# Approximate values from a learned model for real and hypothetical materials (not simulated directly)

ML-r2SCAN meta-GGA run on VAlO4(001) surface [C2/m], from the bulk band edges finished: VBM depth below vacuum = 7.45 eV